Estimates for ideal, clean interfaces

| Compound | Theory | Remark | Work per unit area to separate the interface into two free surfaces [J/m^2] |
|---|---|---|---|
| Imma BaAg2(011) on Fm-3m Cu(110) | ML-estimated r2SCAN+rVV10 | - | 1.9 |
| tetragonal MoO2(101)/ZrGe(010) interface | ML-estimated r2SCAN+rVV10 | - | 2.43 |
| Pd(110)/NaTmS2(10-14) interface | ML-estimated r2SCAN+rVV10 | this method failed a lab check: work of separation | 1.91 |
| YMg(110)/Ni(111) interface | ML-estimated r2SCAN+rVV10 | - | 3.63 |
| Fm-3m YB12(100) on Fm-3m Cs2PbCl6(100) | ML-estimated r2SCAN+rVV10 | this method failed a lab check: work of separation | 0.43 |
| Zr(0001)/BaF2(111) interface | ML-estimated r2SCAN+rVV10 | this method failed a lab check: work of separation | 0.91 |
| K2PtCl4(111)/ZnSiAs2(110) interface | ML-estimated r2SCAN+rVV10 | - | 0.31 |
| WN(10-10)/LiZnN(110) interface | ML-estimated r2SCAN+rVV10 | this method failed a lab check: work of separation | 1.48 |
| Ca(110)/Co2MnSn(100) interface | ML-estimated r2SCAN+rVV10 | - | 2.75 |
| Fd-3m LaMg2(111) on R-3m Sr3P2O8(0001) | ML-estimated r2SCAN+rVV10 | this method failed a lab check: work of separation | 0.6 |
| Mo2C(101)/K2PtCl6(111) interface | ML-estimated r2SCAN+rVV10 | this method failed a lab check: work of separation | 1.78 |
| Fm-3m Ag(111) on Fm-3m Xe(110) | ML-estimated r2SCAN+rVV10 | this method failed a lab check: work of separation | 0.21 |